Neural-network predictions for known or invented materials:

At the ML-r2SCAN+rVV10 with HSE06 band edges level, the Ta(110)/LaAlO3(11−20) interface shows an electron injection barrier of 1.1 eV. According to ML-r2SCAN+rVV10 with HSE06 band edges, the Cu(111)/CaZrO3(001) interface has an electron injection barrier of 1.9 eV.